Surrogate-model predictions (not calculations)

When C11H12O2 (P-1) (at 300 K) is calculated with ML-r²SCAN+rVV10, the monoisotopic lattice thermal conductivity is 1.7 W m⁻¹ K⁻¹.

When AgSeO4 (C2/c) (at 300 K) is calculated with ML-r2SCAN, the monoisotopic lattice thermal conductivity is 3.2 W m⁻¹ K⁻¹.